Formula	Space group	Theory	Lowest photon energy with direct absorption coefficient α_dir ≥ 1 μm⁻¹ [eV]
C9H14BrNO	Cc	ML-r2SCAN+rVV10 shifted to the HSE06 gap	4.69
B26P3	P-1	ML-r2SCAN+rVV10 shifted to the HSE06 gap	3.17
SrCoTe2O8	R-3	ML-r2SCAN+U shifted to the HSE06 gap	3.56
NO2SbF6	C2/m	ML-r2SCAN+rVV10 shifted to the HSE06 gap	6.46